crystal  symmetry  theory  result
Ag2SbS3  P212121, No. 19  ML-r²SCAN  conduction-band effective mass 1.28 mₑ
Fe4Nb2ScHf  R-3, No. 148  ML-r2SCAN, from the Fermi surface  average Drude plasma frequency 3.60 eV